Machine-learning estimates for real and hypothetical materials (not first-principles results)

* Mn3Cd4O10 [Cmce]: ML-r²SCAN formation energy -1.66 eV per atom
* P63/mmc Hf(0001) on Fm-3m VN(100): ML-r2SCAN+rVV10 (remark: this method failed a lab check) work of separation 3.74 J/m²
* Al3RbK2F12 [R-3m]: ML-r²SCAN hole mass 18.0 m_e
* film of orthorhombic CaTi2O4(001) on TiO2(112) (I41/amd): ML-r2SCAN+rVV10 (remark: this method failed a lab check) work of separation 1.85 J/m²
* BaCa2O2Cl2 [I4/mmm]: ML-r2SCAN and HSE06 static dielectric constant 14.1
* TiSmNAs [P63mc]: ML-r²SCAN formation energy -1.48 eV per atom
* perovskite UBaO3 [Pnma]: ML-HSE06 formation energy -3.31 eV per atom
* Bi2LaSr3SeN2 [I-4], Bi–Se exchange defect, charge: 0: ML-r²SCAN energy to exchange two nearby atoms 0.49 eV
* amorphous SiO2/HfO2 interface modified by an oxide layer of 75 at.% Rb and 25 at.% Tc on a cation basis: ML-r²SCAN (remark: a learned potential made the glass; this method failed a lab check; the HfO2 is largely crystalline) threshold shift -1.511 V
* Al2CdTe4 [I-42m]: ML-r²SCAN electronic permittivity by r2SCAN 7.22
* TaHfTbN4 [Pnma], N vacancy hopping, ion charge: -3, path: the easiest: ML-r2SCAN on a learned potential's paths migration barrier 1.56 eV
* MnSr2F6 (301) [P42/mnm]: ML-r2SCAN+U surface energy 0.50 J/m²
* Ir3Ca (01-15) [R-3m]: ML-r²SCAN surface energy 1.91 J/m²
* amorphous Y73Si16Ti11 oxide: an ML model of a learned potential density 4.64 g/cm³
* amorphous Ge38Si25Ta22La15 oxide: ML-r2SCAN with HSE06's shift (remark: a learned potential made the glass; this method failed a lab check) estimated Tauc gap 5.29 eV
* CaCrO4·H2O [Pbca]: ML-r²SCAN mean electron effective mass 10.3 electron masses
* 6H-SiC(0001) covered by V3B2: ML-r²SCAN interface energy 2.70 J/m²
* NaSiBiO4 [P63/mmc]: ML-r²SCAN (remark: without LO-TO splitting) highest zone-center phonon frequency 994 cm⁻¹
* Ca3Ni2Rh2As4 [P2/c]: ML-r²SCAN estimated band gap 0.00 eV
* amorphous Y-Si-Zr-O (cation ratio Y:Si:Zr = 50:44:6): ML-r2SCAN with HSE06's shift (remark: a learned potential made the glass; this method failed a lab check) estimated Tauc gap 5.93 eV
* GaFe2Pt [P4/mmm], (111) surface: an ML model of the study of adsorption in HSE06+D4 (starting from r2SCAN's structures) adsorption energy of Cl by HSE06+D4 -1.43 eV
* Cs2C2O4 [Pbam]: ML-r²SCAN static dielectric constant 5.87
* amorphous Y63Ti37 oxide: ML-r2SCAN+rVV10 (remark: a learned potential made the glass) Young's modulus 118 GPa
* Al0.9375Ga0.0625As0.5P0.5/Sn heterojunction, strained to GaAs (110): ML-HSE06 with spin–orbit coupling (remark: this method failed a lab check) electron barrier from the first layer into the second -0.16 eV